Values estimated by a neural network for materials that may not exist (not calculations).

- TaBi3W15Au2 (space group Pmmm, no. 47): ML-HSE06 predicted band gap 0.00 eV
- Si2O3Se (space group Cm, no. 8): ML-HSE06 predicted band gap 5.17 eV
- ScGaN2 (space group Pmc2_1, no. 26): ML-HSE06 predicted band gap 3.64 eV
- Ir2CoLaO6 (space group P2_1/c, no. 14): ML-HSE06 predicted band gap 1.34 eV
- K4CaCu2O4 (space group P41212): ML-HSEsol predicted band gap 3.51 eV
- MnSiO3 (space group C2/m): ML-HSE06 predicted band gap 4.18 eV
- La2Hg2Sn3 (space group R-3, no. 148): ML-HSE06 predicted band gap 0.00 eV
- ErVO4 (space group P2/c): ML-HSE06 (remark: 4f levels left out) predicted band gap 3.60 eV
- RbDyF4 (space group P4/mmm, no. 123): ML-HSE06 (remark: 4f levels left out) predicted band gap 8.74 eV
- Ag3O2(CO3)2 (space group P2_1/c, no. 14): ML-HSE06 predicted band gap 0.69 eV
- CaSeO4 (calcium selenate) (space group P3_121, no. 152): an ML model of an optimally tuned hybrid with spin-orbit coupling predicted band gap 7.80 eV
- La36W5SO72 (space group P-1): ML-HSE06 predicted band gap 4.35 eV
- LaTiVO6 (space group P3, no. 143): ML-HSE06 predicted band gap 4.07 eV
- ScMnCoSi2 (space group I-4m2, no. 119): ML-HSE06 predicted band gap 0.00 eV
- TiNb3C2P2 (space group P3m1, no. 156): ML-HSE06 predicted band gap 0.00 eV
- NaCuZnF6 (space group P-31c, no. 163): ML-HSE06 predicted band gap 3.78 eV